Machine-learning estimates, not calculations

Im-3m Mo(110) on R-3 ZnPdF6(0001) / ML-r2SCAN+rVV10 (remark: this method failed a lab check: work of separation) / ideal work of separation (W$_{sep}$): 5.16 J/m^2
C2/m TaTe2(20-1) on F-43m ErNiSb(110) / ML-r2SCAN+rVV10 (remark: this method failed a lab check: work of separation) / ideal work of separation (W$_{sep}$): 1.03 J/m^2
CoB(001)/In(110) / ML-r2SCAN+rVV10 / ideal work of separation (W$_{sep}$): 2.56 J/m^2
Pd(111) on V-terminated V$_3$Si(001) (A15 type) / ML-r2SCAN+rVV10 (remark: this method has passed no lab check, and failed one on pairs that react) / separation work: 4.4 J/m^2
Al$_3$Sc(111) on RuO$_2$(110) (rutile type) / ML-r2SCAN+rVV10 (remark: this method has passed no lab check, and failed one on pairs that react) / separation work: 4.2 J/m^2
Tl(0001) on Sr$_2$TiO$_4$(001) (K2NiF4 type) / ML-r2SCAN+rVV10 (remark: this method failed a lab check: a work of adhesion's change between two substrates) / separation work: 0.54 J/m^2
Ti$_3$InN(110)/ZrGeO$_4$(001) / ML-r2SCAN+rVV10 (remark: this method failed a lab check: work of separation) / ideal work of separation (W$_{sep}$): 3.15 J/m^2
SrPd$_2$(100)/Nb$_3$Sn(111) / ML-r2SCAN+rVV10 / ideal work of separation (W$_{sep}$): 2.68 J/m^2
Sc$_3$InN(100)/Si(100) / ML-r2SCAN+rVV10 (remark: this method failed a lab check: work of separation) / ideal work of separation (W$_{sep}$): 2.54 J/m^2
R-3m KErS2(10-14) on Pm-3m SrTiO3(110) / ML-r2SCAN+rVV10 / ideal work of separation (W$_{sep}$): 0.69 J/m^2
Ti$_3$O(0001)/BaMg$_2$As$_2$(0001) / ML-r2SCAN+rVV10 (remark: this method failed a lab check: work of separation) / ideal work of separation (W$_{sep}$): 1.81 J/m^2
P4/nmm Ba2OTe(001) on F-43m BeS(110) / ML-r2SCAN+rVV10 / ideal work of separation (W$_{sep}$): 0.36 J/m^2
Nb$_2$GaC(0001)/Y$_3$Ge$_5$(011) / ML-r2SCAN+rVV10 / ideal work of separation (W$_{sep}$): 3.49 J/m^2
P21/m ZrSe3(001) on C2/c BiO2(100) / ML-r2SCAN+rVV10 / ideal work of separation (W$_{sep}$): 0.24 J/m^2
Cd(0001) on Ti-ended Ti5Si3(10−11) (Mn5Si3 structure) / ML-r2SCAN+rVV10 (remark: this method has passed no lab check, and failed one on pairs that react) / separation work: 2.12 J/m^2
P63/mmc VP(10-10) on I-42d CuGaTe2(103) / ML-r2SCAN+rVV10 (remark: this method failed a lab check: work of separation) / ideal work of separation (W$_{sep}$): 0.99 J/m^2
Pm-3m RuAl(100) on Pbcn Mo2C(101) / ML-r2SCAN+rVV10 / ideal work of separation (W$_{sep}$): 6.14 J/m^2
SrHg(100)/HoRh(110) / ML-r2SCAN+rVV10 / ideal work of separation (W$_{sep}$): 1.83 J/m^2
Fm-3m Au(110) on P-3m1 CaCd2Sb2(01-11) / ML-r2SCAN+rVV10 (remark: this method failed a lab check: work of separation) / ideal work of separation (W$_{sep}$): 1.53 J/m^2
Cd(0001)/cubic HfO$_2$(110) / ML-r2SCAN+rVV10 (remark: this method failed a lab check: work of separation) / ideal work of separation (W$_{sep}$): 0.66 J/m^2
Ge$_2$ON$_2$(100)/Ca$_2$SiO$_4$(010) / ML-r2SCAN+rVV10 / ideal work of separation (W$_{sep}$): 2.91 J/m^2
Mo$_2$N(001)/SrNb$_4$O$_6$(001) / ML-r2SCAN+rVV10 / ideal work of separation (W$_{sep}$): 2.73 J/m^2
TaNi$_2$(001)/LaBO$_3$(101) / ML-r2SCAN+rVV10 (remark: this method failed a lab check: work of separation) / ideal work of separation (W$_{sep}$): 1.1 J/m^2
ZrSiSe(001)/SrSnO$_3$(010) / ML-r2SCAN+rVV10 (remark: this method failed a lab check: work of separation) / ideal work of separation (W$_{sep}$): 0.45 J/m^2
P63/mmc Pm(0001) on P63/mcm Ti5Si3(0001) / ML-r2SCAN+rVV10 / ideal work of separation (W$_{sep}$): 2.84 J/m^2
Nb$_4$N$_5$(001)/Zr$_3$GeO$_8$(001) / ML-r2SCAN+rVV10 (remark: this method failed a lab check: work of separation) / ideal work of separation (W$_{sep}$): 1.75 J/m^2
ScNiSb(110)/cubic CdS(110) / ML-r2SCAN+rVV10 / ideal work of separation (W$_{sep}$): 1.91 J/m^2
HoRh(110)/Dy(0001) / ML-r2SCAN+rVV10 / ideal work of separation (W$_{sep}$): 2.44 J/m^2
β-MoTe$_2$(001)/ScCl$_3$(0001) / ML-r2SCAN+rVV10 (remark: this method failed a lab check: work of separation) / ideal work of separation (W$_{sep}$): 0.21 J/m^2
Cr$_3$Si(110)/perovskite CaSnO$_3$(100) / ML-r2SCAN+rVV10 (remark: this method failed a lab check: work of separation) / ideal work of separation (W$_{sep}$): 3.29 J/m^2
Pm-3n Nb3Ge(110) on R-3m RbTmO2(10-14) / ML-r2SCAN+rVV10 (remark: this method failed a lab check: work of separation) / ideal work of separation (W$_{sep}$): 1.73 J/m^2
P63/mmc MoSe2(0001) on P212121 BaSiO3(001) / ML-r2SCAN+rVV10 / ideal work of separation (W$_{sep}$): 0.33 J/m^2